We used a machine-learned model to estimate what the named method would give for every value below; these are not calculations or measurements. Some random noise has been added.

Estimated complex binding energy for neutral pair from neutral constituents (energy released on pairing) for Sc on Si's site next to interstitial Zn in zinc-blende SiGe (F-43m, an ordered alloy) (ML-DFT-HSE06): 3.0 eV.
The ML-DFT-HSE06 prediction for the E_bind (neutral pair from neutral constituents, positive if bound) of a N–P defect pair (N_Si–P_Ge) in zinc-blende SiGe (#216, an ordered alloy) is 1.4 eV.
The ML-DFT-HSE06 result for the sequential binding energy (energy with which the preformed neutral cluster holds one further neutral interstitial) of a single Te3V defect in diamond cubic Si with an interstitial manganese atom attached is 1.3 eV.
This section concerns substitutional Al complexed with interstitial Cl (Al_{Si}–Cl_{i}) in diamond cubic elemental silicon (Fd-3m), whose Eb (neutral pair from neutral constituents, positive if bound) in ML-DFT-HSE06 is 1.0 eV.
ML-DFT-HSE06 puts the binding energy of the complex (> 0 is attractive) for neutral pair from neutral constituents for Li on Ge's site next to interstitial Au in diamond-cubic Ge (Fd-3m) at 3.0 eV.
In the ML-DFT-HSE06 description of the complex formed when the molybdenum interstitial joins a vacancy whose nearest neighbours include two N in Si-I (remark: all defects neutral), the incremental interstitial binding energy is about 2.1 eV.
When a dopant-vacancy complex of composition BV in Si after capturing one manganese atom in an interstitial position is treated with ML-DFT-HSE06, the attachment energy (one extra neutral interstitial joining a neutral cluster, positive if bound) is 3.8 eV.
